tetragonal Sr$_{2}$GeTe$_{2}$F$_{2}$ (space group P-4m2, No. 115) by ML-r2SCAN+rVV10 => electron effective mass along [001] 3.7 m0
monoclinic Nb$_{3}$ScO$_{9}$ (space group C2/c, No. 15) by ML-r2SCAN+U => electron effective mass along [001] 0.84 m0
IInTeO6 (space group P42nm) by ML-r2SCAN meta-GGA => electron effective mass along [001] 0.86 m0
monoclinic V$_{2}$MnSrK$_{2}$O$_{8}$ (space group P2$_{1}$/c, No. 14) by ML-r2SCAN+U => electron effective mass along [001] 8.9 m0
Ba2Y4Cu2Fe2O13 (space group C2/c) by ML-r2SCAN+U => electron effective mass along [001] 2.52 m0
orthorhombic AlCs$_{2}$Po$_{2}$ (space group Pbcm, No. 57) by ML-r2SCAN+rVV10 => electron effective mass along [001] 0.35 m0
Cs3Rb2Am2S4IBr8 (space group Immm) by ML-r2SCAN+rVV10 => electron effective mass along [001] 19.4 m0
Cs2SnF6 (space group P42/mnm) by ML-r2SCAN meta-GGA => electron effective mass along [001] 0.65 m0
tetragonal TcAg$_{2}$F$_{6}$ (space group P4/mnc, No. 128) by ML-r2SCAN meta-GGA => electron effective mass along [001] 3.1 m0
K4ZnP2S8 (space group P-1) by ML-r2SCAN meta-GGA => electron effective mass along [001] 1.99 m0
tetragonal C$_{5}$H$_{8}$LiTaO$_{4}$ (space group P422, No. 89) by ML-r2SCAN+rVV10 => electron effective mass along [001] 9.5 m0
rhombohedral Cs$_{2}$S (space group R3, No. 146) by ML-r2SCAN+rVV10 => electron effective mass along [001] 0.37 m0
rhombohedral TlBiB$_{2}$O$_{6}$ (space group R-3, No. 148) by ML-r2SCAN meta-GGA => electron effective mass along [001] 1.40 m0
SrCaScHO3 (space group Pbcn) by ML-r2SCAN meta-GGA => electron effective mass along [001] 2.19 m0
tetragonal VLaO$_{4}$ (space group I4$_{1}$/a, No. 88) by ML-r2SCAN meta-GGA => electron effective mass along [001] 9.2 m0
AlTiTaO6 (space group P42nm) by ML-r2SCAN meta-GGA => electron effective mass along [001] 0.96 m0
trigonal Re$_{2}$BaO$_{8}$ (space group P-3m1, No. 164) by ML-r2SCAN+rVV10 => electron effective mass along [001] 3.5 m0
Mg3Zn3Si7As14 (space group P-1) by ML-r2SCAN+rVV10 => electron effective mass along [001] 0.45 m0
Ba3LiBiPt2O22 (space group Pna21) by ML-r2SCAN meta-GGA => electron effective mass along [001] 11.0 m0
hexagonal VCeH$_{6}$ (space group P-6, No. 174) by ML-r2SCAN+U => electron effective mass along [001] 3.0 m0
Li2CsMg2H7 (space group I4/mmm) by ML-r2SCAN meta-GGA => electron effective mass along [001] 1.24 m0
orthorhombic Ag$_{2}$Rb$_{2}$GeTe$_{4}$ (space group Fmm2, No. 42) by ML-r2SCAN+rVV10 => electron effective mass along [001] 0.34 m0
rhombohedral FrTaCl$_{6}$ (space group R-3, No. 148) by ML-r2SCAN meta-GGA => electron effective mass along [001] 4.9 m0
CsCaScF6 (space group Imma) by ML-r2SCAN meta-GGA => electron effective mass along [001] 6.7 m0